amorphous Al-Si-O-N (cation ratio Al:Si = 64:36, N/(N+O) = 0.33) by ML-r²SCAN (remark: a learned potential made the glass) → estimated gap with tail states 3.35 eV
InAs0.6875P0.3125/Zn0.0625Mg0.9375S0.75Se0.25 on InP(001) by ML-HSE06 with spin–orbit coupling (remark: this method failed a lab check) → conduction band step from InAs0.6875P0.3125 to Zn0.0625Mg0.9375S0.75Se0.25 1.16 eV